Surrogate-model predictions

ZnSnSb2(110)/K3OI(110) stack by ML-predicted r2SCAN+rVV10 -> work of separation W_sep 0.3 J/m2
Pm-3m TbZn(111) on P-3m1 MgBr2(0001) by ML-predicted r2SCAN+rVV10 (remark: this method failed a lab check: work of separation) -> work of separation W_sep 0.7 J/m2
NbAs(103)/Ir3Si(001) stack by ML-predicted r2SCAN+rVV10 -> work of separation W_sep 3.5 J/m2
Fd-3m LaNi2(110) on Fm-3m Co(110) by ML-predicted r2SCAN+rVV10 -> work of separation W_sep 4 J/m2
HfSiS(001)/PbClF(001) stack by ML-predicted r2SCAN+rVV10 (remark: this method failed a lab check: work of separation) -> work of separation W_sep 0.3 J/m2
TiN(100)/HoS(100) stack by ML-predicted r2SCAN+rVV10 -> work of separation W_sep 1.2 J/m2
HfRu(100)/Cu2ZnGeS4(001) stack by ML-predicted r2SCAN+rVV10 (remark: this method failed a lab check: work of separation) -> work of separation W_sep 2.9 J/m2
TaB(001)/PtO2(010) stack by ML-predicted r2SCAN+rVV10 (remark: this method failed a lab check: work of separation) -> work of separation W_sep 5.7 J/m2
Ni3B(010)/TiB2(10-11) stack by ML-predicted r2SCAN+rVV10 -> work of separation W_sep 5.2 J/m2
Ni(100)/ZrGeO4(001) stack by ML-predicted r2SCAN+rVV10 (remark: this method failed a lab check: work of separation) -> work of separation W_sep 1.6 J/m2
Sb(0001) in contact with V-terminated A15-structured V3Si(111) by ML-predicted r2SCAN+rVV10 (remark: this method has passed no lab check, and failed one on pairs that react) -> work of separation W_sep 2.6 J/m2
Co2FeSi(100)/SiO2(100) [P41212] stack by ML-predicted r2SCAN+rVV10 (remark: this method failed a lab check: work of separation) -> work of separation W_sep 2.3 J/m2
PdCu3(110)/AgCoO2(10-10) stack by ML-predicted r2SCAN+rVV10 (remark: this method failed a lab check: work of separation) -> work of separation W_sep 1.7 J/m2
LaBr3(10-10)/AgScSe2(10-12) stack by ML-predicted r2SCAN+rVV10 -> work of separation W_sep 0.5 J/m2
YScO3(001)/SrF2(110) stack by ML-predicted r2SCAN+rVV10 -> work of separation W_sep 1.2 J/m2
MnPt(101)/TaIr3(111) stack by ML-predicted r2SCAN+rVV10 -> work of separation W_sep 4.8 J/m2
NiAl(110)/NdPt2(110) stack by ML-predicted r2SCAN+rVV10 -> work of separation W_sep 3.1 J/m2
InI(010)/Li2Te(110) stack by ML-predicted r2SCAN+rVV10 -> work of separation W_sep 0.4 J/m2
BaO2(001)/KMgF3(100) stack by ML-predicted r2SCAN+rVV10 -> work of separation W_sep 1.1 J/m2
Ti2C(100)/SrGa4(112) stack by ML-predicted r2SCAN+rVV10 -> work of separation W_sep 2.4 J/m2
NdAlO3(11-20)/monoclinic HfZrO4(001) [ferroelectric hafnia (100)] stack by ML-predicted r2SCAN+rVV10 -> work of separation W_sep 2.1 J/m2
CaHI(001)/CsPbCl3(100) stack by ML-predicted r2SCAN+rVV10 -> work of separation W_sep 0.2 J/m2
In(101) on KBr(110) (rock salt structure) by ML-predicted r2SCAN+rVV10 (remark: this method failed a lab check: a work of adhesion's change between two substrates) -> work of separation W_sep 0.3 J/m2
Co2B(101)/RhSi(110) stack by ML-predicted r2SCAN+rVV10 -> work of separation W_sep 4.1 J/m2